All results below come from a machine-learned surrogate that estimates what the named method would give; none is a calculation or measurement. Some random noise has been added.

The entry for Cr on Sn's site next to N on O's site in rutile SnO2 (P42/mnm) records the ML-estimated hybrid DFT (HSE06) binding energy (positive if they attract) (between neutral defects) as about 1.7 eV.
Here the binding energy (positive if they attract) (between neutral defects) for the gallium-fluorine pair (Ga_B–F_i) in zinc-blende boron arsenide is given by ML-estimated hybrid DFT (HSE06) as 0.4 eV.
If you need the binding energy (positive if they attract) (between neutral defects) for a nearest-neighbor Ag_{Ge}–Ti_{i} pair in rutile GeO2, ML-estimated hybrid DFT (HSE06) gives 5.9 eV.
Our ML-estimated hybrid DFT (HSE06) estimate of the binding energy (energy released when two neutral defects form a neutral pair) for aluminum at a site normally held by Mo next to an extra fluorine atom on the monolayer in 1L-MoSe2 is 1.1 eV.
The binding energy (separated minus paired, all defects neutral) for the 1NN complex of a single iron adatom with an extra silver atom on the monolayer in 1L-WSe2, according to ML-estimated hybrid DFT (HSE06), is 1.1 eV.
With exchange and correlation described by ML-estimated hybrid DFT (HSE06), the binding energy of the complex (neutral defects, energy cost of separating the pair) for a Re-on-Zr substitution next to a F-on-O substitution in monoclinic ZrO$_{2}$ (P2$_{1}$/c) is 3.6 eV.
ML-estimated hybrid DFT (HSE06) puts the binding energy (positive if they attract) (between neutral defects) for the Ge–Ti complex (Ge<sub>Al</sub>–Ti<sub>i</sub>) in θ-Al<sub>2</sub>O<sub>3</sub> at 1.96 eV.
The pair binding energy (neutral defects, positive if bound) that ML-estimated hybrid DFT (HSE06) assigns to Hf_i–Pt_In in cubic In2O3 is 1.75 eV.
The value we adopt for the ML-estimated hybrid DFT (HSE06) E$_{b}$ for neutral pair from neutral constituents (energy cost of separating the pair) of Bi on Ti's site next to P on O's site in rutile TiO2 (P42/mnm) is about 3.7 eV.
